Machine-learning estimates, not calculations

compound & space group & system & method & remark & result \\
\hline
HfO2 (hafnium oxide) & #29 & Al_Hf-Fe_i & surrogate hybrid DFT (HSE06) & - & complex binding energy ((Al_Hf–Fe_i)[-] from Al_Hf[-] + Fe_i[0], positive means attraction) 0.5 eV \\
rhombohedral perovskite LaAlO3 & - & K_La-Sr_La & ML-predicted hybrid DFT (HSE06) & - & complex binding energy ((K_La–Sr_La)[3-] from K_La[2-] + Sr_La[-], positive means attraction) -0.28 eV \\
β-Ga2O3 & C2/m & Ge on Ga's site next to P on Ga's site & estimated hybrid DFT (HSE06) & - & complex binding energy (neutral pair from neutral constituents, positive means attraction) 0.19 eV \\
wurtzite ZnO & #186 & interstitial manganese (Mn_i) diffusion, q=+1 & ML-predicted hybrid DFT (HSE06) & - & migration barrier 0.79 eV \\
Si & Fd-3m & Ta migration by the vacancy mechanism, diamond-cubic, on Si's site, paired with a vacancy of Si, charge 0 & ML-estimated hybrid DFT (HSE06) & - & migration barrier 2.4 eV \\
rutile GeO2 & #136 & interstitial palladium (Pd_i) diffusion, q=+2 & estimated DFT (r2SCAN) & - & migration barrier 1.06 eV \\
tetragonal SnO & #129 & interstitial magnesium (Mg_i) diffusion, q=+2 & estimated hybrid DFT (HSE06) & - & migration barrier 0.66 eV \\
α-Al2O3 & R-3c & Fe on Al's site next to a vacancy of O & surrogate hybrid DFT (HSE06) & shallow levels aren't counted & (-/2-) thermodynamic transition level above the valence band edge 7.07 eV \\
4H-SiC & - & Ge_C-Cr_i & surrogate hybrid DFT (HSE06) & shallow levels aren't counted & (2+/+) thermodynamic transition level below the conduction band edge 1.92 eV \\
InGaZnO4 (indium gallium zinc oxide) & #10 & Si_In-Sr_Ga, compositionally ordered alloy & surrogate hybrid DFT (HSE06) & - & complex binding energy ((Si_In–Sr_Ga)[+] from Si_In[+] + Sr_Ga[0], positive means attraction) 0.68 eV \\
wurtzite GaN & #186 & Hf_Ga-Y_Ga & ML-estimated hybrid DFT (HSE06) & - & complex binding energy ((Hf_Ga–Y_Ga)[+] from Hf_Ga[+] + Y_Ga[0], positive means attraction) 0.07 eV \\
α-quartz SiO2 & P3221 & Sn on Si's site next to Sr on Si's site & ML-predicted hybrid DFT (HSE06) & - & complex binding energy (E_F at the CBM, positive means attraction) -1.51 eV \\
tetragonal ZrO2 & #137 & interstitial gallium (Ga_i) diffusion, q=+3 & estimated DFT (r2SCAN) & - & migration barrier 1.92 eV \\
wurtzite BeO & #186 & interstitial rhenium (Re_i) diffusion, q=+1 & ML-predicted DFT (r2SCAN) & - & migration barrier 1.85 eV \\
zircon-type HfSiO4 & - & Ga_Si-v_Hf & ML-predicted hybrid DFT (HSE06) & shallow levels aren't counted & (-/2-) thermodynamic transition level above the valence band edge 2.08 eV \\
zinc-blende BAs & #216 & interstitial germanium (Ge_i) diffusion, q=0 & surrogate DFT (r2SCAN) & - & migration barrier 1.35 eV \\
tetragonal SrTiO3 & #140 & Ge_Sr-v_Sr & ML-estimated hybrid DFT (HSE06) & - & complex binding energy ((Ge_Sr–v_Sr)[2+] from Ge_Sr[2+] + v_Sr[0], positive means attraction) 0.33 eV \\
CuAu-I ordered InGaAs2 & P-4m2 & Be on In's site next to interstitial H, an ordered alloy & ML-hybrid DFT (HSE06) & - & complex binding energy (neutral pair from neutral constituents, positive means attraction) 1.38 eV \\
zinc-blende AlAs & #216 & interstitial beryllium (Be_i) diffusion, q=+2 & ML-estimated DFT (r2SCAN) & - & migration barrier 0.49 eV \\
Sc2O3 & Ia-3 & Mn migration by the interstitial mechanism, bixbyite, charge +2 & ML-estimated DFT (r2SCAN) & - & migration barrier 1.09 eV \\
w-AlN & - & W_Al-v_N & estimated hybrid DFT (HSE06) & - & complex binding energy ((W_Al–v_N)[4+] from W_Al[3+] + v_N[+], positive means attraction) -1.15 eV \\
bixbyite In2O3 & Ia-3 & S on O's site next to Sn on In's site & estimated hybrid DFT (HSE06) & - & complex binding energy (E_F at the CBM, positive means attraction) -0.02 eV \\
zinc-blende GaAs & F-43m & Nb on Ga's site next to Si on As's site & surrogate hybrid DFT (HSE06) & - & complex binding energy ((Nb_Ga–Si_As)[+] from Nb_Ga[2+] + Si_As[-], positive means attraction) 0.83 eV \\
C & Fd-3m & Al on C's site next to Sc on C's site & surrogate hybrid DFT (HSE06) & - & complex binding energy ((Al_C–Sc_C)[2+] from Al_C[+] + Sc_C[+], positive means attraction) 4.27 eV \\
ordered Hf0.5Zr0.5O2 & #7 & In_Hf-In_Hf, compositionally ordered alloy & estimated hybrid DFT (HSE06) & - & complex binding energy (E_F at the CBM, positive means attraction) -0.12 eV \\
β-Si3N4 & - & Mg_Si-Zr_Si & ML-hybrid DFT (HSE06) & - & complex binding energy (E_F at the VBM, positive means attraction) 0.71 eV \\
zinc-blende GaP & #216 & Sn_Ga-H_i & ML-hybrid DFT (HSE06) & shallow levels aren't counted & (2+/0) thermodynamic transition level above the valence band edge 0.71 eV \\